Machine-learning estimates, not calculations

- bixbyite diindium trioxide, S-for-O substitution adjacent to a Li interstitial (S_{O}–Liᵢ): ML-estimated HSE06 binding energy (positive if they attract) (S_O(+2) + Li_i(+1) → S_O–Li_i(+3)) -0.49 eV
- monoclinic HfO2 (P21/c), Al on Hf's site next to Lu on Hf's site: ML-estimated HSE06 (remark: shallow levels aren't counted) transition level above valence band (0/-2) 1.43 eV
- α-quartz silicon(IV) oxide (No. 154), Cr diffusing interstitially, 3+ charge state: estimated r2SCAN migration barrier 0.53 eV
- ordered Hf₀.₅Zr₀.₅O₂ (No. 7), B-for-Hf substitution adjacent to a Sr-for-Hf substitution (B_{Hf}–Sr_{Hf}), an ordered alloy: ML-estimated HSE06 binding energy (positive if they attract) (B_Hf(-1) + Sr_Hf(0) → B_Hf–Sr_Hf(-1)) 1.91 eV
- 4H-carborundum (No. 186), diffusion of the Sr_{C}-Va_{C} complex, 2- charge state: ML-predicted r2SCAN migration barrier 4.4 eV
- elemental silicon-I, substitutional Te atom adjacent to a Cr interstitial (Te_{Si}–Crᵢ): surrogate HSE06 binding energy (positive if they attract) (Te_Si(0) + Cr_i(+1) → Te_Si–Cr_i(+1)) 0.71 eV
- wurtzite zinc monoxide, Ag-for-Zn substitution adjacent to a Lu-for-Zn substitution (Ag_{Zn}–Lu_{Zn}): ML-estimated HSE06 binding energy (positive if they attract) (Fermi level at the valence band's top) -0.13 eV
- wurtzite gallium mononitride (No. 186), Hf-for-Ga substitution adjacent to an Y-for-Ga substitution (Hf_{Ga}–Y_{Ga}): surrogate HSE06 binding energy (positive if they attract) (between neutral defects) 0.07 eV